Learned estimates of DFT results

[ML-r²SCAN+rVV10] Zn-In-Ga-O glass (cation ratio Zn:In:Ga = 71:26:3) (remark: a learned potential made the glass): E_form = -1.61 eV atom⁻¹
[ML-r²SCAN+rVV10] amorphous Fe86H14 at 2.305 g/cm³ (remark: a learned potential made the glass): E_form = 0.25 eV atom⁻¹
[ML-r²SCAN+rVV10] amorphous Ag50Zn36Ca14 oxynitride with 67% N (remark: a learned potential made the glass): E_form = -0.34 eV atom⁻¹
[ML-r²SCAN+rVV10] amorphous Ge43Ga12Se45 (remark: a learned potential made the glass): E_form = -0.19 eV atom⁻¹
[ML-r²SCAN+rVV10] Si-Ge-O-N glass (cation ratio Si:Ge = 66:34, N/(N+O) = 0.42) (remark: a learned potential made the glass): E_form = -1.72 eV atom⁻¹
[ML-r²SCAN+rVV10] amorphous Hf48Ba29Nb23 oxide (remark: a learned potential made the glass): E_form = -3.44 eV atom⁻¹
[ML-r²SCAN+rVV10] Ga–Sn–Ge glass (79 at.% Ga, 16 at.% Sn and 5 at.% Ge) (remark: a learned potential made the glass): E_form = 0.14 eV atom⁻¹
[ML-r2SCAN meta-GGA] Fe–Zr–Cu–Si glass (51 at.% Fe, 16 at.% Zr, 9 at.% Cu and 24 at.% Si) (remark: a learned potential made the glass): E_form = -0.18 eV atom⁻¹
[ML-r²SCAN+rVV10] SiMgTaOx glass (Si:Mg:Ta = 55:35:10) (remark: a learned potential made the glass): E_form = -2.98 eV atom⁻¹
[ML-r²SCAN+rVV10] Ge–As–Se glass (24 at.% Ge, 20 at.% As and 56 at.% Se) (remark: a learned potential made the glass): E_form = -0.12 eV atom⁻¹
[ML-r²SCAN+rVV10] TaSiTiOx glass (Ta:Si:Ti = 42:34:24) (remark: a learned potential made the glass): E_form = -3.05 eV atom⁻¹
[ML-r²SCAN+rVV10] Pb–Ta–S glass (19 at.% Pb, 8 at.% Ta and 73 at.% S) (remark: a learned potential made the glass): E_form = -0.27 eV atom⁻¹
[ML-r2SCAN meta-GGA] Co–Zr–B glass (75 at.% Co, 4 at.% Zr and 21 at.% B) (remark: a learned potential made the glass): E_form = -0.01 eV atom⁻¹
[ML-r²SCAN+rVV10] SiZrAlNaOx glass (Si:Zr:Al:Na = 46:22:17:15) (remark: a learned potential made the glass): E_form = -3.10 eV atom⁻¹
[ML-r²SCAN+rVV10] In–Sb–Se–S glass (6 at.% In, 16 at.% Sb, 72 at.% Se and 6 at.% S) (remark: a learned potential made the glass): E_form = -0.10 eV atom⁻¹
[ML-r²SCAN+rVV10] Y–Si–C–H glass (13 at.% Y, 44 at.% Si, 33 at.% C and 10 at.% H, mass density 2.707 g cm⁻³) (remark: a learned potential made the glass): E_form = -0.12 eV atom⁻¹
[ML-r²SCAN+rVV10] HfZrAlOx glass (Hf:Zr:Al = 58:31:11) (remark: a learned potential made the glass): E_form = -3.66 eV atom⁻¹
[ML-r2SCAN meta-GGA] amorphous Fe55B17Ni19Zr9 (remark: a learned potential made the glass): E_form = -0.04 eV atom⁻¹
[ML-r²SCAN+rVV10] Al–Se–S glass (7 at.% Al, 76 at.% Se and 17 at.% S) (remark: a learned potential made the glass): E_form = -0.04 eV atom⁻¹
[ML-r2SCAN meta-GGA] Co–Fe–Ga–B glass (38 at.% Co, 25 at.% Fe, 25 at.% Ga and 12 at.% B) (remark: a learned potential made the glass): E_form = -0.01 eV atom⁻¹
[ML-r²SCAN+rVV10] Si-Nb-O-N glass (cation ratio Si:Nb = 94:6, N/(N+O) = 0.67) (remark: a learned potential made the glass): E_form = -1.61 eV atom⁻¹
[ML-r2SCAN meta-GGA] W–N glass (84 at.% W and 16 at.% N) (remark: a learned potential made the glass): E_form = 0.25 eV atom⁻¹
[ML-r2SCAN meta-GGA] amorphous W51Pd46Ca3 (remark: a learned potential made the glass): E_form = 0.25 eV atom⁻¹
[ML-r²SCAN+rVV10] aluminum lanthanum oxide glass (Al0.57La0.43O1.5) (remark: a learned potential made the glass): E_form = -3.48 eV atom⁻¹
[ML-r²SCAN+rVV10] TaLaHfAlOx glass (Ta:La:Hf:Al = 34:31:24:11) (remark: a learned potential made the glass): E_form = -3.48 eV atom⁻¹
[ML-r²SCAN+rVV10] ZnSnGeOx glass (Zn:Sn:Ge = 36:34:30) (remark: a learned potential made the glass): E_form = -1.69 eV atom⁻¹
[ML-r2SCAN meta-GGA] Zr–W–N glass (41 at.% Zr, 31 at.% W and 28 at.% N) (remark: a learned potential made the glass): E_form = -0.63 eV atom⁻¹
[ML-r²SCAN+rVV10] amorphous Zr70Hf30 oxynitride with 34% N (remark: a learned potential made the glass): E_form = -2.96 eV atom⁻¹
[ML-r²SCAN+rVV10] boron silicon yttrium oxide glass (Si/(B+Si+Y) = 0.11, Y/(B+Si+Y) = 0.09) (remark: a learned potential made the glass): E_form = -2.72 eV atom⁻¹
[ML-r²SCAN+rVV10] SiBSrAlOx glass (Si:B:Sr:Al = 60:26:10:4) (remark: a learned potential made the glass): E_form = -2.92 eV atom⁻¹
[ML-r²SCAN+rVV10] WBOx glass (W:B = 57:43) (remark: a learned potential made the glass): E_form = -2.30 eV atom⁻¹
[ML-r²SCAN+rVV10] amorphous In18Sb14Te61Se7 (remark: a learned potential made the glass): E_form = -0.15 eV atom⁻¹